Machine-learning estimates, not calculations

compound & space group & system & functional & result \\
\hline
zinc telluride & F-43m & carbon–manganese defect pair (C_Te–Mnᵢ) & surrogate HSE06 & binding energy of the complex (n-type limit, E_F = E_c, energy released on pairing) 0.43 eV \\
HfO2 & Pca21 & Sr on Hf's site next to Te on O's site & surrogate HSE06 & binding energy of the complex (Sr_Hf⁰ + Te_O⁴⁺ -> (Sr_Hf-Te_O)⁴⁺, energy released on pairing) 3.19 eV \\
bixbyite indium oxide & Ia-3 & vacancy–beryllium defect pair (V_In–Beᵢ) & surrogate HSE06 & binding energy of the complex (neutral defects, energy released on pairing) 4.44 eV \\
tetragonal rutile tin dioxide & - & silicon–vacancy defect pair (Si_Sn–V_Sn) & ML-predicted HSE06 & binding energy of the complex (Si_Sn⁰ + V_Sn³⁻ -> (Si_Sn-V_Sn)³⁻, energy released on pairing) 0.98 eV \\
CuAu-type In₀.₅Ga₀.₅As & - & hydrogen–nitrogen defect pair (Hᵢ–Nᵢ), an ordered alloy & surrogate HSE06 & binding energy of the complex (Hᵢ⁺ + Nᵢ⁻ -> (Hᵢ-Nᵢ)⁰, energy released on pairing) 1.58 eV \\
wurtzite gallium nitride & - & indium–tin defect pair (In_Ga–Sn_Ga) & estimated HSE06 & binding energy of the complex (p-type limit, E_F = E_v, energy released on pairing) -0.02 eV \\
zinc-blende cadmium telluride & F-43m & gallium–sulfur defect pair (Ga_Cd–S_Te) & ML-predicted HSE06 & binding energy of the complex (E_F = E_v + E_g/2, energy released on pairing) 0.01 eV \\
cubic boron nitride & - & iron–gallium defect pair (Fe_B–Ga_N) & ML-HSE06 & binding energy of the complex (Fe_B⁻ + Ga_N⁻ -> (Fe_B-Ga_N)²⁻, energy released on pairing) 1.16 eV \\
3C-SiC & F-43m & P on Si's site next to interstitial F & estimated HSE06 & binding energy of the complex (P_Si⁺ + Fᵢ⁻ -> (P_Si-Fᵢ)⁰, energy released on pairing) 0.41 eV \\
wurtzite ZnO & P63mc & S on O's site next to interstitial Cr & ML-estimated HSE06 & binding energy of the complex (S_O⁰ + Crᵢ³⁺ -> (S_O-Crᵢ)³⁺, energy released on pairing) 0.1 eV \\
alpha-quartz GeO2 & P3121 & Ti on Ge's site next to interstitial K & ML-predicted HSE06 & binding energy of the complex (n-type limit, E_F = E_c, energy released on pairing) 0.4 eV \\
diamond cubic silicon & - & carbon–strontium defect pair (C_Si–Sr_Si) & ML-HSE06 & binding energy of the complex (neutral defects, energy released on pairing) 1.42 eV \\